Crystal, Space group, Functional, Lightness in the CIE L*a*b* color space
Hf10Sc5Co3Ni2, Pnma, ML-DFT (r2SCAN), 78.0